Surrogate-model predictions

a film of α-W (100) on tetragonal CuAl2 (211) was studied in ML-estimated r²SCAN+rVV10, where its W_sep equals 4.5 J m⁻². Cmcm Hf3AlN(001) on Pm-3m ScRh3(110) was studied in ML-estimated r²SCAN+rVV10, where its W_sep equals 4.8 J m⁻².